Estimated by a model fitted to DFT

| Crystal | Theory | Remark | Interfacial work of separation [J m⁻²] |
|---|---|---|---|
| hexagonal Zr₃Al₃C₅(0001)/trigonal CaCd₂P₂(0001) interface | ML-estimated r2SCAN+rVV10 | this method failed a lab check: work of separation | 1.35 |
| Pnma Ni2Si(100) on I4/mcm Mo5Si3(110) | ML-estimated r2SCAN+rVV10 | - | 4.49 |
| Be(0001)/SnO₂(100) (rutile type) stack | ML-estimated r2SCAN+rVV10 | this method failed a lab check: a work of adhesion's change between two substrates | 3.05 |
| Zr(0001)/YB-terminated YB₂(112̄1) (aluminium diboride type) stack | ML-estimated r2SCAN+rVV10 | this method has passed no lab check, and failed one on pairs that react | 3.47 |
| Pm-3m LaSn3(110) on Pnma TiSi(001) | ML-estimated r2SCAN+rVV10 | - | 2.01 |
| cubic LaPt₂(110)/hexagonal Mg(0001) interface | ML-estimated r2SCAN+rVV10 | - | 2.45 |
| P63/mmc Zr(10-10) on Cmmm Ta5B6(010) | ML-estimated r2SCAN+rVV10 | - | 5.2 |
| hexagonal Mg(0001)/rhombohedral RbSmSe₂(101̄4) interface | ML-estimated r2SCAN+rVV10 | this method failed a lab check: work of separation | 0.5 |
| orthorhombic FeP₂(001)/rhombohedral RbYS₂(101̄4) interface | ML-estimated r2SCAN+rVV10 | - | 0.74 |
| orthorhombic YSi(111)/trigonal CaMg₂Bi₂(101̄1) interface | ML-estimated r2SCAN+rVV10 | this method failed a lab check: work of separation | 0.97 |
| Im-3m Nb(100) on Fm-3m Fe3Al(110) | ML-estimated r2SCAN+rVV10 | - | 3.95 |
| wurtz-stannite Cu₂CdSiS₄(110)/orthorhombic AlGaN₂(110) [wurtzite (10-10)] interface | ML-estimated r2SCAN+rVV10 | - | 0.82 |